Estimated by a model fitted to DFT

At the surrogate r2SCAN+rVV10 level, a film of Mo(110) on Ga2O3(010) (β-gallia type) (remark: this method failed a lab check: a work of adhesion's change between two substrates) shows an interfacial cleavage energy of 2.96 J m⁻².

According to surrogate r2SCAN+rVV10, a film of Ta(110) on Ta-ended TaN(10−11) (tungsten carbide type) (remark: this method has passed no lab check, and failed one on pairs that react) has an interfacial cleavage energy of 4.96 J m⁻².